Estimated by a model fitted to DFT

{"compound": "α-quartz SiO2", "system": "1NN complex of a single Y atom replacing Si with Sr at a site normally held by Si", "method": "surrogate HSE06", "remark": "shallow levels aren't counted", "-1/-2 transition level relative to the CBM (downward) [eV]": 3.96}
{"compound": "monoclinic ZrO2", "system": "Li on Zr's site next to W on Zr's site", "method": "ML-predicted HSE06", "binding energy (positive if they attract) (Fermi level at the host's own trapped hole's level) [eV]": -0.19}
{"compound": "ZB InP", "system": "Sc in place of one In atom beside B on the In site", "method": "estimated HSE06", "binding energy in the neutral charge state [eV]": -0.01}
{"compound": "InGaZnO4", "space_group": "P2/m", "system": "first-neighbour pair formed by the O vacancy and interstitial Zn, an ordered alloy", "method": "ML-HSE06", "binding energy (positive if they attract) (v_O(+2) + Zn_i(+2) → v_O–Zn_i(+4)) [eV]": -1.07}
{"compound": "sinoite (Si2N2O)", "system": "sulfur at a nitrogen site paired with a Mn_i interstitial", "method": "surrogate HSE06", "remark": "shallow levels aren't counted", "+1/0 level relative to the VBM [eV]": 4.37}
{"compound": "Al2O3", "system": "interstitial Zn in charge state 0, corundum", "method": "ML-estimated r2SCAN", "energy barrier for diffusion (excluding formation) [eV]": 1.52}
{"compound": "bulk 2H-WS2", "system": "As in interstitial configuration carrying total charge +3", "method": "estimated r2SCAN", "migration enthalpy [eV]": 1.31}
{"compound": "m-HfO2", "system": "nearest-neighbor pair of interstitial Li and Y at a Hf site", "method": "surrogate HSE06", "remark": "shallow levels aren't counted", "position of the -1/-2 level above the VBM [eV]": 5.6}
{"compound": "ceria (CeO2)", "system": "complex of a C atom occupying a Ce site and Te on the O site", "method": "ML-HSE06", "binding energy of the pair in charge state -2 [eV]": 2.5}
{"compound": "4H-SiC", "system": "1NN complex of one F atom in place of a host C atom with Be occupying one C site", "method": "ML-estimated HSE06", "remark": "shallow levels aren't counted", "ε(+2/+1) referenced to the valence band edge [eV]": 0.26}
{"compound": "diamond-cubic Ge", "space_group": "Fd-3m", "system": "oxygen in place of one germanium atom beside aluminum at a germanium site", "method": "estimated HSE06", "pair binding energy at total charge -1 [eV]": 1.26}
{"compound": "ZrSiO4", "space_group": "I41/amd", "system": "Zn migration by the interstitial mechanism, zircon-type, charge +2", "method": "estimated r2SCAN", "migration energy [eV]": 0.1}
{"compound": "diamond cubic Si", "space_group": "Fd-3m", "system": "Na_i-Ni_i pair", "method": "surrogate HSE06", "complex binding energy, Na_i(+1) + Ni_i(0) → Na_i–Ni_i(+1) [eV]": 0.06}
{"compound": "zinc-blende GaAs", "space_group": "F-43m", "system": "Ag_Ga-Sr_Ga pair", "method": "ML-HSE06", "defect-pair binding energy for Ag_Ga(0) + Sr_Ga(-1) → Ag_Ga–Sr_Ga(-1) [eV]": 0.28}
{"compound": "Ta", "space_group": "Im-3m", "system": "F interstitial, bcc", "method": "ML-estimated r2SCAN", "migration barrier [eV]": 0.78}
{"compound": "cadmium telluride", "space_group": "F-43m", "system": "vanadium diffusing interstitially, zinc-blende, charge state 0", "method": "ML-estimated r²SCAN", "migration barrier [eV]": 0.81}
{"compound": "2H-AlN", "system": "Be on Al's site next to Fe on Al's site", "method": "ML-estimated HSE06", "remark": "shallow levels aren't counted", "energy of the -1/-2 transition above the valence band top [eV]": 3.94}
{"compound": "ZnS", "space_group": "F-43m", "system": "Sn_int carrying total charge +4, zinc-blende", "method": "ML-predicted r2SCAN", "diffusion barrier [eV]": 1.94}
{"compound": "hafnon, HfSiO4", "system": "first-neighbour pair formed by a single C atom replacing Si and C at a site normally held by Si", "method": "ML-estimated HSE06", "complex binding energy for total charge 0 [eV]": 0.27}
{"compound": "wurtzite GaN", "system": "interstitial Cu atom with the C_Ga substitutional defect as its nearest neighbour", "method": "ML-predicted HSE06", "Fermi-level-dependent binding energy at the conduction band's bottom [eV]": 2.89}
{"compound": "LiTaO3", "space_group": "R3c", "system": "migration of interstitial platinum, rhombohedral, charge +2", "method": "estimated r2SCAN", "rate-limiting migration barrier [eV]": 2.18}
{"compound": "HfZrO4", "space_group": "Pc", "system": "C_i defect and a single Mn atom replacing Zr side by side, an ordered alloy", "method": "surrogate HSE06", "remark": "shallow levels aren't counted", "(+4/+3) level measured from the valence band maximum [eV]": 0.72}
{"compound": "2H-WSe2", "system": "Ge_W-V_Se complex", "method": "ML-predicted HSE06", "neutral complex dissociation energy [eV]": 0.49}
{"compound": "SiGe, ordered as zinc blende (the real alloy is random)", "system": "complex of Ga substituting for Ge and a Cr atom at an interstitial site", "method": "surrogate HSE06", "binding energy of the pair in charge state 0 [eV]": 0.55}
{"compound": "AlAs", "space_group": "F-43m", "system": "migration of interstitial bromine, zinc-blende, charge +1", "method": "ML-r2SCAN", "migration barrier [eV]": 1.36}
{"compound": "zinc-blende GaP", "space_group": "F-43m", "system": "N on P's site next to interstitial Mn", "method": "ML-predicted HSE06", "binding energy (attraction positive) for N_P(0) + Mn_i(0) → N_P–Mn_i(0) [eV]": 0.37}
{"compound": "Cu2O", "space_group": "Pn-3m", "system": "migration of interstitial Co, cuprite, charge +2", "method": "surrogate HSE06", "migration barrier [eV]": 0.6}
{"compound": "rutile TiO2", "system": "substitutional Al on the Ti site next to a single Mn interstitial", "method": "ML-HSE06", "charge-conserving binding energy for Al_Ti(-1) + Mn_i(+2) → Al_Ti–Mn_i(+1) [eV]": 0.45}